formula, symmetry, system, theory, ionization potential [eV]
NaSbSiZn, P21, (10-1) slab, ML-r2SCAN meta-GGA, 3.73
ScLu3Te6, C2/m, (11-2) surface, ML-r2SCAN meta-GGA, 5.26
CaY2O4, Pnma, (001) surface, ML-r2SCAN meta-GGA, 5.96
AgAs2Te4Tl, I-42m, (102) slab, ML-r2SCAN+rVV10, 4.86
Ni3TiO4, P2/m, (10-1) surface, ML-r2SCAN+U, 3.85
BiCs5P2Sn, P21/c, (201) slab, ML-r2SCAN+rVV10, 1.81
Ag3AsS4, Pmn21, (010) surface, ML-r2SCAN+rVV10, 5.73
GaInSe3, I41/amd, (001) slab, ML-r2SCAN+rVV10, 5.94